A fitted model's guesses for materials that may not exist (not simulated directly).

compound  theory  unrelaxed work of separation [J/m²]
monolayer SnO contacted by Pt3Sn(111)  ML-r2SCAN+rVV10  1.9
monolayer BiOCl on Sn(100)  ML-r2SCAN+rVV10  0.3
monolayer ZrS2 contacted by ZrSiSe  ML-r2SCAN+rVV10  0.3
monolayer SnS2 contacted by PdTe2  ML-r2SCAN+rVV10  0.2
monolayer MoSe2 contacted by TiS2  ML-r2SCAN+rVV10  0.3
monolayer Bi2Se3 contacted by Tl(0001)  ML-r2SCAN+rVV10  0.5
monolayer MoSe2 on CoSi2(110)  ML-r2SCAN+rVV10  0.7
monolayer BiOI contacted by TiSe2  ML-r2SCAN+rVV10  0.2
monolayer PtS2 contacted by Ir(111)  ML-r2SCAN+rVV10  1.8
monolayer MoSSe (Se side down) contacted by ZrSiS  ML-r2SCAN+rVV10  0.3
monolayer Bi2Se3 contacted by Sb(01-12)  ML-r2SCAN+rVV10  0.3
monolayer ZrS2 contacted by HfN(100)  ML-r2SCAN+rVV10  2.2